# Neural-network predictions for real and hypothetical materials

ML-r2SCAN run on Ni2MgY3 [P4/mmm] finished: ΔH_f = -0.22 eV atom⁻¹
ML-r²SCAN with hybrid band edges run on amorphous Be2Ga2O5 on Ge (remark: a learned potential made the glass; this method failed a lab check) finished: CBO (insulator − the semiconductor) = 1.62 eV
an ML model of a dielectric-dependent hybrid + spin-orbit coupling run on β-AlGaO3–β-Al0.75In0.25GaO3 heterointerface (substrate: β-Al0.75In0.5Ga0.75O3(001)) (remark: this method failed a lab check) finished: VBO (first layer − the second layer) = -0.04 eV
ML-r²SCAN+rVV10 run on Fm-3m LaSb(100) on a P-4m2 AlGaAs2(100) [zincblende (110)] substrate (remark: this method failed a lab check) finished: separation work = 0.61 J/m2